crystal  space group  theory  energy width ΔE of the hyperbolic window [eV]
Ta2Ti2P4PdPt  P-3m1, trigonal  ML-DFT (r2SCAN)  0.00